orthorhombic PdSi (101) on L12 NbRh3 (100), lattice match 2
functional: ML-r2SCAN+rVV10
work function difference (film minus the substrate): 0.17 eV